{"formula": "Pt4O5N2", "sg": "I4cm", "xc": "ML-r2SCAN shifted to the HSE06 gap", "birefringence at 589 nm": 0.159}
{"formula": "FrRbTh2Ga2Br12", "sg": "C2", "xc": "ML-r2SCAN+rVV10 shifted to the HSE06 gap", "birefringence at 589 nm": 0.058}
{"formula": "lithium titanium molybdenum sulfide LiTiMoS4", "sg": "Imma", "xc": "ML-r2SCAN shifted to the HSE06 gap", "birefringence at 589 nm": 0.63}
{"formula": "NaTlZn2O4", "sg": "I-42m", "xc": "ML-r2SCAN shifted to the HSE06 gap", "birefringence at 589 nm": 0.069}
{"formula": "Sr3S2Cl2", "sg": "P-31m", "xc": "ML-r2SCAN+rVV10 shifted to the HSE06 gap", "birefringence at 589 nm": 0.0217}
{"formula": "cesium rubidium calcium arsenide CsRbCa2As2", "sg": "C2/c", "xc": "ML-r2SCAN+rVV10 shifted to the HSE06 gap", "birefringence at 589 nm": 0.093}
{"formula": "lithium barium phosphide Li4Ba3P4", "sg": "Immm", "xc": "ML-r2SCAN shifted to the HSE06 gap", "birefringence at 589 nm": 0.233}
{"formula": "calcium scandium hafnium oxide CaSc2HfO6", "sg": "R3", "xc": "ML-r2SCAN shifted to the HSE06 gap", "birefringence at 589 nm": 0.056}
{"formula": "strontium tin selenide SrSn4Se5", "sg": "Immm", "xc": "ML-r2SCAN+rVV10 shifted to the HSE06 gap", "birefringence at 589 nm": 0.87}
{"formula": "CuSO4", "sg": "C2/c", "xc": "ML-r2SCAN+U shifted to the HSE06 gap", "birefringence at 589 nm": 0.132}
{"formula": "ScAgGeSe3", "sg": "Pnma", "xc": "ML-r2SCAN shifted to the HSE06 gap", "birefringence at 589 nm": 0.70}
{"formula": "CoZnSi2O6", "sg": "P63/m", "xc": "ML-r2SCAN+U shifted to the HSE06 gap", "birefringence at 589 nm": 0.031}
{"formula": "sodium zinc gallium telluride NaZn2GaTe4", "sg": "I-42m", "xc": "ML-r2SCAN+rVV10 shifted to the HSE06 gap", "birefringence at 589 nm": 0.059}
{"formula": "AlBO3", "sg": "R-3c", "xc": "an ML model of an independent-particle absorption spectrum (r2SCAN, shifted to HSE06's gap)", "birefringence at 589 nm": 0.064}
{"formula": "Sr2Mn2SnO8", "sg": "C2/m", "xc": "ML-r2SCAN+U shifted to the HSE06 gap", "birefringence at 589 nm": 0.182}
{"formula": "GaCr3HfS8", "sg": "R3m", "xc": "ML-r2SCAN shifted to the HSE06 gap", "birefringence at 589 nm": 0.083}
{"formula": "C12H12N2O2S", "sg": "P-1", "xc": "ML-r2SCAN+rVV10 shifted to the HSE06 gap", "birefringence at 589 nm": 0.52}
{"formula": "Ga9CrTi4GeO24", "sg": "P-1", "xc": "ML-r2SCAN+U shifted to the HSE06 gap", "birefringence at 589 nm": 0.190}
{"formula": "Lu3NCl6", "sg": "P-1", "xc": "ML-r2SCAN shifted to the HSE06 gap", "birefringence at 589 nm": 0.040}
{"formula": "Cd8In4GeBr6Cl16", "sg": "P-1", "xc": "ML-r2SCAN+rVV10 shifted to the HSE06 gap", "birefringence at 589 nm": 0.061}
{"formula": "barium cadmium oxide BaCd3O4", "sg": "P63cm", "xc": "ML-r2SCAN shifted to the HSE06 gap", "birefringence at 589 nm": 0.053}
{"formula": "lithium lanthanum scandium selenide Li2LaScSe4", "sg": "P2/m", "xc": "ML-r2SCAN+rVV10 shifted to the HSE06 gap", "birefringence at 589 nm": 0.218}
{"formula": "CsIn3S5", "sg": "C2/m", "xc": "ML-r2SCAN shifted to the HSE06 gap", "birefringence at 589 nm": 0.067}
{"formula": "SrC2O2N2", "sg": "R3c", "xc": "ML-r2SCAN shifted to the HSE06 gap", "birefringence at 589 nm": 0.34}